Compound, Symmetry, Theory, Remark, Result
C10H18N4O3, Cmcm, ML-r2SCAN+rVV10, -, bulk modulus 15.2 GPa
RhCr2O6, P42/mnm, ML-r2SCAN meta-GGA, -, bulk modulus 253 GPa
tetragonal TiH2 (101)/tetragonal AgInSe2 (110) interface, -, ML-r2SCAN+rVV10 with HSE06 band edges, this method failed a lab check, electron barrier -0.35 eV
RbLiPbI6, P-3m1, ML-r2SCAN+rVV10, -, mean electron mass 0.61 m_e